Neural-network predictions for real and hypothetical materials

BiScIn2O6 (R3), neutral O vacancy defect, O-rich regime; ML-HSE; formation energy: 4.09 eV
C10H10ZnI (Cmcm); ML-r2SCAN+rVV10; electron effective mass: 2.51 m_e
HfN–CdSe(10-10) interface; ML-r2SCAN with HSE06 band edges (remark: this method failed a lab check); electron barrier: -0.19 eV
ordered Na4CdAs0.25P1.75 (R3), for T = 300 K; ML-r²SCAN; isotopically pure lattice thermal conductivity: 0.86 W/(m K)
GaOF3 (P4332); ML-r2SCAN+U+rVV10 (remark: without LO-TO splitting); highest zone-center phonon: 1332 cm-1
SrSiN2 (Cmce), (010) face; ML-r²SCAN; adsorption energy of H by r2SCAN: 0.43 eV
amorphous Ge29Te45Se26; ML-HSE (remark: a learned potential made the glass); predicted gap without tail states: 1.51 eV
a-(ZrO2)0.876(Sc2O3)0.124; ML-r²SCAN (remark: a learned potential made the glass); static dielectric constant: 23.5
amorphous Si51Mg40Y9 oxide; an ML model of a learned potential; density: 2.86 g/cm³
Ba4GeSb4 (P-43n); ML-r2SCAN+rVV10; mean lattice thermal conductivity with one isotope of each element at 300 K by the Boltzmann equation in r2SCAN: 1.25 W/(m K)
Li5ScO4 (Pbca); ML-r²SCAN; electronic permittivity by r2SCAN: 2.98
In(PtO3)Cl (P21/c); ML-r2SCAN and r2SCAN+rVV10; electronic permittivity: 5.23